Surrogate-model predictions for known or invented materials.

K2ScTlZnS4 [Cmcm], Ba on the K site, in the growth that favours it most
functional: ML-r2SCAN+rVV10 with HSE06 band edges
remark: further charges may be stable
formation energy with Fermi level in mid gap: 0.22 eV

Hg2CdZnS4 [I-42m], In on the Hg site, in the growth that favours it most
functional: ML-r2SCAN with HSE06 band edges
remark: further charges may be stable
formation energy with Fermi level in mid gap: -0.42 eV

HfGeO4 (hafnium germanate) [Cmmm], Sn on the Hf site, in the growth that favours it most
functional: ML-r2SCAN with HSE06 band edges
remark: further charges may be stable
formation energy with Fermi level in mid gap: 0.30 eV

Y3InO6 [R-3], interstitial C
functional: an ML model of the study of a defect (r2SCAN, against HSE06's band edges)
remark: further charges may be stable
defect's formation energy in mid-gap, under the growth that favours it: 4.62 eV

Pb3O4 (lead(II,IV) oxide) [P42/mbc], interstitial Zn
functional: an ML model of the study of a defect (r2SCAN, against HSE06's band edges, with one trapped carrier's self-interaction removed)
remark: further charges may be stable
defect's formation energy in mid-gap, under the growth that favours it: 1.82 eV

TaON (tantalum oxynitride) [P21/c], interstitial Mn
functional: an ML model of the study of a defect (r2SCAN, against HSE06's band edges)
remark: further charges may be stable
defect's formation energy in mid-gap, under the growth that favours it: 1.68 eV

ordered Sn0.5Ge0.5Te [R3m], Cl on the Te site, in the growth that favours it most
functional: ML-r2SCAN+rVV10 with HSE06 band edges
remark: further charges may be stable
formation energy with Fermi level in mid gap: 0.89 eV

stannite Ag2CdSnS4, N on the S site, in the growth that favours it most
functional: ML-r2SCAN+rVV10 with HSE06 band edges
remark: further charges may be stable
formation energy with Fermi level in mid gap: 3.61 eV

ReClO4 [Pbcm], Re vacancy defect, in the growth that favours it most
functional: ML-r2SCAN with HSE06 band edges
remark: further charges may be stable
formation energy with Fermi level in mid gap: 4.90 eV

LiZn2GaS4 [I-42m], Zn on the Li site, in the growth that favours it most
functional: ML-r2SCAN with HSE06 band edges
remark: further charges may be stable
formation energy with Fermi level in mid gap: -0.13 eV

SrSi6N8 [Imm2], O on the N site, in the growth that favours it most
functional: ML-r2SCAN with HSE06 band edges
remark: further charges may be stable
formation energy with Fermi level in mid gap: 0.05 eV

Cu2BeGeSe4 [I-42m], Se vacancy defect, in the growth that favours it most
functional: ML-r2SCAN with HSE06 band edges
remark: further charges may be stable
formation energy with Fermi level in mid gap: 1.58 eV